Learned estimates of DFT results for materials that may not exist

ML-r²SCAN run on triclinic WMn3HfLi2O12 [P-1] finished: static permittivity = 24.4
ML-r2SCAN+U and HSE06 run on RbV(HRuO3)2 [Cmc21] finished: static permittivity = 10.1
ML-r²SCAN run on Rb2NbO3 [C2/m] finished: static permittivity = 10.7
ML-r2SCAN+U and HSE06 run on rhombohedral URbF6 [R-3] finished: static permittivity = 6.24
ML-HSE06 run on monoclinic CdZrGe2O7 [P2_1/c] finished: static permittivity = 12.8
ML-r²SCAN run on MnHg4IrF16 [R3] finished: static permittivity = 10.1
ML-r²SCAN run on orthorhombic AlLa3O6 [Cmc2_1] finished: static permittivity = 17.3
ML-r²SCAN run on triclinic TiMg4O6 [P1] finished: static permittivity = 15.9